Within ML-r2SCAN shifted to the HSE06 gap, Zn2PtO4 (#8) is found to have a birefringence in the long-wavelength limit of 0.10.